the junction between InGaAs (In content 87.5%) and AlAsSb (Sb content 31.25%), (110) orientation, at the in-plane lattice constant of GaSb was studied in ML-HSE06 with spin–orbit coupling (remark: this method failed a lab check), where its hole barrier from the first layer into the second equals 0.0 eV. Within ML-HSE06 with spin–orbit coupling, AlAs/Al0.375Ga0.625As0.3125P0.6875 on Al0.75Ga0.25As(001) (remark: this method failed a lab check) is found to have a hole barrier from the first layer into the second of -0.2 eV. the junction between In0.5Al0.1875Ga0.3125As0.375P0.625 and InGaP (In content 37.5%), (001) orientation, at the in-plane lattice constant of AlP was studied in ML-HSE06 with spin–orbit coupling (remark: this method failed a lab check), where its hole barrier from the first layer into the second equals 0.2 eV. Within ML-HSE06 with spin–orbit coupling, the junction between In0.625Al0.375As0.6875P0.3125 and In0.25Al0.75As0.3125Sb0.6875, (001) orientation, at the in-plane lattice constant of InP (remark: this method failed a lab check) is found to have a hole barrier from the first layer into the second of -0.7 eV. Si/In0.25Ga0.75P on GaAs(110) was studied in ML-HSE06 with spin–orbit coupling (remark: this method failed a lab check), where its hole barrier from the first layer into the second equals 0.3 eV. Within ML-HSE06 with spin–orbit coupling, Si0.65625Ge0.34375/Si0.5Ge0.5 on Si0.15625Ge0.84375(001) (remark: this method failed a lab check) is found to have a hole barrier from the first layer into the second of -0.1 eV. the junction between In0.25Al0.125Ga0.625As0.8125P0.1875 and InAlP (In content 12.5%), (001) orientation, at the in-plane lattice constant of In0.125Ga0.875As was studied in ML-HSE06 with spin–orbit coupling (remark: this method failed a lab check), where its hole barrier from the first layer into the second equals 0.7 eV. Within ML-HSE06 with spin–orbit coupling, the junction between AlAsSb (Sb content 93.75%) and InAsP (P content 25%), (001) orientation, at the in-plane lattice constant of InP (remark: this method failed a lab check) is found to have a hole barrier from the first layer into the second of 0.4 eV. Within ML-HSE06 with spin–orbit coupling, the junction between InGaAs (In content 68.75%) and AlAsSb (Sb content 81.25%), (001) orientation, at the in-plane lattice constant of InP (remark: this method failed a lab check) is found to have a hole barrier from the first layer into the second of -0.3 eV. the junction between SiGe (Ge content 90.625%) and zinc selenide, (110) orientation, at the in-plane lattice constant of In0.375Ga0.625As was studied in ML-HSE06 with spin–orbit coupling (remark: this method failed a lab check), where its hole barrier from the first layer into the second equals 1.5 eV. the junction between MgSSe (Se content 18.75%) and Al0.25Ga0.75As0.5625Sb0.4375, (110) orientation, at the in-plane lattice constant of GaAs was studied in ML-HSE06 with spin–orbit coupling (remark: this method failed a lab check), where its hole barrier from the first layer into the second equals -2.5 eV. the junction between In0.25Al0.0625Ga0.6875N and AlGaN (Al content 25%), (0001) orientation, at the in-plane lattice constant of Al0.0625Ga0.9375N was studied in ML-HSE06 with spin–orbit coupling (remark: this method failed a lab check), where its hole barrier from the first layer into the second equals 0.4 eV. the junction between InGaAs (In content 56.25%) and GaAsSb (Sb content 18.75%), (110) orientation, at the in-plane lattice constant of GaSb was studied in ML-HSE06 with spin–orbit coupling (remark: this method failed a lab check), where its hole barrier from the first layer into the second equals -0.3 eV. the junction between GaAsP (P content 43.75%) and Al0.125Ga0.875As0.1875Sb0.8125, (001) orientation, at the in-plane lattice constant of GaAs0.1875P0.8125 was studied in ML-HSE06 with spin–orbit coupling (remark: this method failed a lab check), where its hole barrier from the first layer into the second equals -1.2 eV. Within ML-HSE06 with spin–orbit coupling, Ge0.9375Sn0.0625/Si0.59375Ge0.3125Sn0.09375 on Ge0.9Sn0.1(001) (remark: this method failed a lab check) is found to have a hole barrier from the first layer into the second of 0.3 eV. Within ML-HSE06 with spin–orbit coupling, the junction between indium arsenide and Al0.625Ga0.375As0.375Sb0.625, (110) orientation, at the in-plane lattice constant of GaSb (remark: this method failed a lab check) is found to have a hole barrier from the first layer into the second of -0.3 eV. the junction between gallium antimonide and InGaAs (In content 68.75%), (001) orientation, at the in-plane lattice constant of InP was studied in ML-HSE06 with spin–orbit coupling (remark: this method failed a lab check), where its hole barrier from the first layer into the second equals 0.8 eV. the junction between InGaAs (In content 43.75%) and In0.5Ga0.5As0.6875P0.3125, (110) orientation, at the in-plane lattice constant of Ge was studied in ML-HSE06 with spin–orbit coupling (remark: this method failed a lab check), where its hole barrier from the first layer into the second equals 0.2 eV. the junction between In0.5Al0.375Ga0.125As0.125P0.875 and In0.5Al0.25Ga0.25P, (001) orientation, at the in-plane lattice constant of In0.75Al0.25As was studied in ML-HSE06 with spin–orbit coupling (remark: this method failed a lab check), where its hole barrier from the first layer into the second equals 0.0 eV. the junction between InGaAs (In content 25%) and In0.5Ga0.5As0.8125P0.1875, (110) orientation, at the in-plane lattice constant of GaAs was studied in ML-HSE06 with spin–orbit coupling (remark: this method failed a lab check), where its hole barrier from the first layer into the second equals 0.0 eV. Within ML-HSE06 with spin–orbit coupling, the junction between Hg0.6875Zn0.3125Se0.125Te0.875 and HgZnTe (Hg content 62.5%), (110) orientation, at the in-plane lattice constant of CdTe (remark: this method failed a lab check) is found to have a hole barrier from the first layer into the second of 0.0 eV. Within ML-HSE06 with spin–orbit coupling, the junction between aluminum phosphide and Al0.375Ga0.625As0.25P0.75, (001) orientation, at the in-plane lattice constant of GaAs (remark: this method failed a lab check) is found to have a hole barrier from the first layer into the second of -0.5 eV. Within ML-HSE06 with spin–orbit coupling, the junction between InGaAs (In content 12.5%) and indium phosphide, (001) orientation, at the in-plane lattice constant of In0.25Al0.75P (remark: this method failed a lab check) is found to have a hole barrier from the first layer into the second of 0.4 eV. the junction between AlAsP (P content 50%) and In0.125Ga0.875P0.8125Sb0.1875, (001) orientation, at the in-plane lattice constant of Cd0.5625Mg0.4375S was studied in ML-HSE06 with spin–orbit coupling (remark: this method failed a lab check), where its hole barrier from the first layer into the second equals -0.7 eV. Cd0.25Mg0.75Se0.75Te0.25/Hg0.3125Zn0.375Cd0.3125Te on Zn0.5Cd0.5Te(001) was studied in ML-HSE06 with spin–orbit coupling (remark: this method failed a lab check), where its hole barrier from the first layer into the second equals -1.0 eV. the junction between AlGaAs (Al content 18.75%) and magnesium sulfide, (001) orientation, at the in-plane lattice constant of GaAs was studied in ML-HSE06 with spin–orbit coupling (remark: this method failed a lab check), where its hole barrier from the first layer into the second equals 2.5 eV. Within ML-HSE06 with spin–orbit coupling, the junction between indium phosphide and Zn0.3125Mg0.6875Se0.4375Te0.5625, (001) orientation, at the in-plane lattice constant of GaSb (remark: this method failed a lab check) is found to have a hole barrier from the first layer into the second of 0.5 eV. Within ML-HSE06 with spin–orbit coupling, the junction between InAlAs (In content 87.5%) and InGaSb (In content 25%), (001) orientation, at the in-plane lattice constant of GaSb (remark: this method failed a lab check) is found to have a hole barrier from the first layer into the second of -0.7 eV. Within ML-HSE06 with spin–orbit coupling, the junction between ZnCdSe (Zn content 31.25%) and cadmium sulfide, (001) orientation, at the in-plane lattice constant of GaSb (remark: this method failed a lab check) is found to have a hole barrier from the first layer into the second of 0.4 eV. the junction between ZnCdSe (Zn content 18.75%) and ZnMgTe (Zn content 37.5%), (001) orientation, at the in-plane lattice constant of InP was studied in ML-HSE06 with spin–orbit coupling (remark: this method failed a lab check), where its hole barrier from the first layer into the second equals -0.6 eV. the junction between GaAsSb (Sb content 6.25%) and gallium arsenide, (001) orientation, at the in-plane lattice constant of GaAs was studied in ML-HSE06 with spin–orbit coupling (remark: this method failed a lab check), where its hole barrier from the first layer into the second equals 0.1 eV. the junction between InGaP (In content 6.25%) and In0.6875Al0.3125As0.5P0.5, (001) orientation, at the in-plane lattice constant of GaAs was studied in ML-HSE06 with spin–orbit coupling (remark: this method failed a lab check), where its hole barrier from the first layer into the second equals -0.1 eV.